Machine-learning estimates, not calculations

Q: What does surrogate r2SCAN+rVV10 give for a Bi(01-12)/hexagonal Co(10-10) junction?
A: The work of separation is 2.39 J/m².

Q: What does surrogate r2SCAN+rVV10 give for a CuAu3(111)/Cr2O3(0001) junction (remark: this method failed a lab check: work of separation)?
A: The work of separation is 1.44 J/m².

Task: estimate the surrogate r2SCAN+rVV10 result for a Th(110)/HfN(100) junction.
Answer: work of separation 1.99 J/m²

Task: estimate the surrogate r2SCAN+rVV10 result for I41md TaP(001) on P63/mmc PtSb(10-10).
Answer: work of separation 3 J/m²